Predictions of a model fitted to DFT for materials that may not exist (not simulated directly)

| Crystal | Symmetry | Case | Method | Remark | Result |
|---|---|---|---|---|---|
| C22H18P2N2Te | P-1 | - | ML-r²SCAN+rVV10 | - | bulk modulus K 10.8 GPa |
| tetragonal Zn₂SiTe₄ | I4̄2m | Zn-on-Te antisite | ML-DD-RSH-CAM | further charges may be stable | E(0/+1) - E_VBM 0.98 eV |
| a-SiO₂–Al₂O₃–B₂O₃ (89.5 mol% SiO₂, 8.8 mol% Al₂O₃, 1.7 mol% B₂O₃) | - | - | ML-r²SCAN+rVV10 | a learned potential made the glass | Young's modulus 70 GPa |
| orthorhombic silver magnesium gallium sulfide (AgMg₂GaS₄) | Pmn2₁ | - | ML-DFT (r2SCAN) | - | electronic part of the relative permittivity at the r²SCAN level 4.70 |
| CeAl2 | Fd-3m | (110) surface | ML-RPBE | - | energy of adsorption of OH (GGA-RPBE) -1.54 eV |
| Zn₃Ru gate on amorphous hafnium oxide | - | - | ML-DFT (r2SCAN) | a learned potential made the glass | work of adhesion W_ad for rigid separation 1.13 J/m^2 |
| RbV3Mo2O14 | R-3m | (0001) surface | ML-DFT (r2SCAN) | - | E_vac − E_VBM 6.51 eV |
| In2BN3 | Imm2 | Zn on In's site | ML-DD-RSH-CAM | further charges may be stable | E(0/+1) - E_VBM 0.20 eV |
| monoclinic SnGe₅Si | C2 | Si-site P | ML-r²SCAN with HSE06 band edges | further charges may be stable | E(0/+1) - E_VBM 0.79 eV |
| Ga₀.₅₆₂₅In₀.₄₃₇₅Sb/Al₀.₇₅In₀.₂₅Sb, coherently strained to (001)-oriented AlAs₀.₂₅Sb₀.₇₅ | - | - | ML-HSE06 + spin-orbit coupling | this method failed a lab check | VBM of In₀.₄₃₇₅Ga₀.₅₆₂₅Sb relative to In₀.₂₅Al₀.₇₅Sb 0.38 eV |
| orthorhombic Mg₂Ti₁₂CN₆ | Pnma | - | ML-DFT (r2SCAN) | - | shear modulus G 100 GPa |
| Hf₂Au/4H-SiC (0001̄) Schottky contact | - | - | ML-r²SCAN with HSE06 band edges | this method failed a lab check | n-SBH 1.06 eV |
| a-La₂O₃–SiO₂ (94.2 mol% La₂O₃, 5.8 mol% SiO₂) | - | - | ML-r²SCAN with HSE06's shift | a learned potential made the glass; this method failed a lab check | predicted Tauc gap energy E_T 4.89 eV |
| hexagonal SrTiSn₃ intermetallic | P6₃/mmc | - | ML-DFT (r2SCAN) | - | mean linear CTE at 300 K 14.9 10⁻⁶/K |
| tetragonal LiTi₆Zn₂Cr₂Te₁₄ | P4̄m2 | - | ML-DFT (r2SCAN) | - | ρ(300 K) 147 μΩ·cm |
| orthorhombic scandium palladium carbide (Sc₆PdC₄) | Cmcm | (111) surface plane | ML-DFT (r2SCAN) | - | electron work function 3.30 eV |
| orthorhombic zirconium vanadium oxide (ZrV₂O₆) | Pnma | - | ML-r²SCAN+U | - | shear modulus G 95 GPa |
| orthorhombic Ta₂Te₂O₁₁ | Pnma | - | ML-DFT (r2SCAN) | - | static dielectric constant κ 21.1 |
| rhombohedral strontium cyanamide (011̄2)/orthorhombic Ca₃VN₃ (100) heterointerface | - | - | ML-r²SCAN+rVV10 with HSE06 band edges | - | VBM of SrCN₂ relative to Ca₃VN₃ -2.21 eV |
| cubic SnGe₆As₉C₁₅ | Pm3̄m | - | ML-r²SCAN+rVV10 | - | formation energy 0.26 eV per atom |
| crystalline Ti3MoN4 on amorphous SiO2 | - | - | ML-DFT (r2SCAN) | a learned potential made the glass; this method failed a lab check | eWF 3.57 eV |
| hexagonal gallium monosulfide | P6₃/mmc | S-site N | ML-hybrid DFT (HSE06) | further charges may be stable | E(−1/0) - E_VBM 0.56 eV |
| a-In₁₈Pb₇Se₇₅ (at.%) | - | - | ML-r²SCAN with HSE06's shift | a learned potential made the glass; this method failed a lab check | predicted Tauc gap energy E_T 1.16 eV |
| rhombohedral palladium(101̄1) | R3̄m | - | ML-r²SCAN+rVV10 | - | electron work function 5.14 eV |